Estimates, from a fitted model

ML-estimated volume per atom [Å³]:
Mn2 O6 S1 Sr1 13.1
Co6 P4 Zn1 11.5
Fe1 I4 Nd1 36
Cs2K4Ca2O5 22
Zr2Se0.8S0.2 20
Ba4 Ca1 O8 Y2 17.9
As2 Pd4 Sr1 18.0
Ga1 Li1 Se8 Sn3 27